Mo and Mg on each other's sites in MgMoO4 (C2/m) (charge: 0) was studied in ML-r2SCAN+U, where its defect formation energy E_form of a closely spaced antisite pair equals 3.89 eV.
Within ML-r2SCAN+rVV10, quasi-harmonic to first order, GdMn3V4O12 (Im-3, cubic) is found to have a r²SCAN orientation-averaged coefficient of linear thermal expansion at room temperature of 8.5 ×10⁻⁶ K⁻¹.
Within ML-DFT-r2SCAN, a neutral Lu vacancy in Lu2Si2O7 (C2/m) (Lu-rich) is found to have a formation energy of 15.46 eV.
Ti3Al on amorphous ZrO2 with 2 O/nm² between them was studied in ML-DFT-r2SCAN (remark: a learned potential made the glass), where its unrelaxed W_sep equals 4.20 J/m2.
InAs1−xSbx (x = 0.0625)/AlxGa1−xSb (x = 0.5625), (001) orientation, at the in-plane lattice constant of GaSb was studied in ML-HSE06+SOC (remark: this method failed a lab check), where its conduction-band edge of Al0.5625Ga0.4375Sb above that of InAs0.9375Sb0.0625 equals 1.36 eV.
lithium orthoniobate (100) deposited on rhombohedral indium monoselenide (0001) was studied in ML-r2SCAN+rVV10 with HSE06 band edges, where its valence-band edge of Li3NbO4 above that of InSe equals -1.66 eV.
the lanthanum scandate (010)–Pt3Sn(111) interface was studied in ML-r2SCAN+rVV10 with HSE06 band edges, where its electron Schottky barrier equals 3.68 eV.
LiNiAl2 (102) (P4/mmm, tetragonal) was studied in ML-DFT-r2SCAN, where its WF equals 3.97 eV.
the lithium fluoride (001)–titanium aluminide (101) interface was studied in ML-r2SCAN+rVV10 (remark: this method failed a lab check), where its W_sep equals 0.32 J/m2.
CuMg2V2O8 (P-1) was studied in ML-DFT-HSE06, where its predicted Eg equals 3.69 eV.
Within ML-DFT-r2SCAN, a neutral Se-site vacancy (VSe) in Ca2Mg2As2Se (R-3m, rhombohedral) (Se-rich limit) is found to have a formation energy of 5.24 eV.
Within ML-PBEsol+U, BeSbIrO5 (P-1, triclinic) is found to have a total (electronic + ionic) dielectric constant of 13.4.